A fitted model's guesses for materials that may not exist

Compound & Space group & Method & CIE L* \\
\hline
Hf$_{3}$Zr$_{2}$Si$_{2}$Bi$_{2}$ & Cmce & ML-r2SCAN & 74.5 \\
YAuBi & Cmcm & ML-r2SCAN+rVV10 & 77.8 \\
Sn$_{4}$Pd$_{5}$Ba$_{2}$ & Fmmm & ML-r2SCAN+rVV10 & 72.8 \\
Ru$_{2}$Ir$_{28}$Zn$_{22}$Hf$_{3}$ & R$\bar{3}$ & ML-r2SCAN & 80.1 \\
Al$_{5}$Ir$_{2}$Hf & I4/mmm & ML-r2SCAN & 76.6 \\
SnRu$_{2}$Al & P4/mmm & ML-r2SCAN & 70.6 \\
Pd$_{2}$Mg$_{5}$Si$_{5}$ & C2/m & ML-r2SCAN & 77.0 \\
Ga$_{3}$Ge & P6$_{3}$/mmc & ML-r2SCAN & 96.8 \\
Au$_{2}$PtFe$_{3}$Ba$_{5}$ & R3m & ML-r2SCAN & 72.9 \\
La2Ir4AgSb3 & P-4m2 & ML-r2SCAN & 74.8 \\
La9Sc5In2 & P21/m & ML-r2SCAN & 83.6 \\
LaGa6Co2Cu2 & P63/mcm & ML-r2SCAN & 79.0 \\
PtPdTi & Ama2 & ML-r2SCAN & 78.2 \\
Zn$_{5}$Pt$_{6}$Ni & Immm & ML-r2SCAN & 81.1 \\
In$_{3}$RuY$_{3}$ & C2/m & ML-r2SCAN & 76.0 \\
Ga$_{2}$InBa & Pnma & ML-r2SCAN & 79.6 \\
YZn3Cu3 & P63/m & ML-r2SCAN & 83.2 \\
LaCuZn & Pnma & ML-r2SCAN & 82.6 \\
Y$_{2}$CaSe$_{3}$ & P$\bar{3}$m1 & ML-r2SCAN & 66.4 \\
AgInCa$_{2}$Rb$_{2}$N$_{4}$ & Pmm2 & ML-r2SCAN+rVV10 & 50.2 \\
Nb$_{21}$Ti$_{8}$Ta$_{3}$Mg$_{8}$ & P31m & ML-r2SCAN & 80.3 \\
PuZr$_{15}$Si$_{8}$Sn$_{6}$ & Cm & ML-r2SCAN & 74.9 \\
Sc6Ge2BS3 & C2/m & ML-r2SCAN & 70.1 \\
Ca$_{3}$PtZr$_{2}$ & R$\bar{3}$m & ML-r2SCAN & 79.3 \\